# Output of a DFT surrogate for possibly hypothetical materials (not first-principles results)

When the (116) surface of Cu3AsP (space group P42/nmc) is calculated with ML-r2SCAN meta-GGA, the surface energy is 0.60 J/m2.

When monoclinic Mg2Ni2Hg3O12 (space group Cc, no. 9) is calculated with ML-r2SCAN+U and HSE06, the electronic permittivity is 6.06.